ML-DFT-r2SCAN predicts that trigonal Nb<sub>2</sub>CSe<sub>2</sub> (P3m1) has a vibrational free energy at 200 K of 33.5 meV atom⁻¹.